Estimates from a network trained on simulations for known or invented materials (not first-principles results)

Calculations on Cr(110) on top of CaF₂(110) with ML-r2SCAN+rVV10 with HSE06 band edges yield a φBn of 3.27 eV. With ML-r2SCAN+rVV10 with HSE06 band edges, we obtain for Fe(110) on top of LaAlO₃(101̄4) a φBn of 1.34 eV. With ML-r2SCAN+rVV10 with HSE06 band edges, we obtain for Cu(001) on AlF3(01−12) (rhombohedral trifluoride structure) a φBn of 1.95 eV. With ML-r2SCAN+rVV10 with HSE06 band edges, we obtain for Re(0001) on top of α-cristobalite-structured SiO₂(111) a φBn of 4.54 eV. Calculations on Be(0001) on top of Mg-terminated KMgF₃(001) with ML-r2SCAN+rVV10 with HSE06 band edges yield a φBn of 5.60 eV. Calculations on Cu(001) on top of InTaO₄(010) with ML-r2SCAN+rVV10 with HSE06 band edges yield a φBn of 1.85 eV. With ML-r2SCAN+rVV10 with HSE06 band edges, we obtain for TiAl(101) on top of SrSnO₃(001) a φBn of -0.28 eV. Calculations on TiN(001) on Si3N4(10−10) (α-silicon nitride structure) with ML-r2SCAN+rVV10 with HSE06 band edges yield a φBn of 3.55 eV.